compound; symmetry; theory; result
SrAu2F12; P-4m2, #115; ML-r²SCAN+rVV10; effective mass of electrons 1.8 m₀
Na2HgGeS4; I-42m, #121; ML-r²SCAN+rVV10; average lattice thermal conductivity κL at 300 K without isotope scattering (Boltzmann transport equation, r2SCAN) 0.7 W m⁻¹ K⁻¹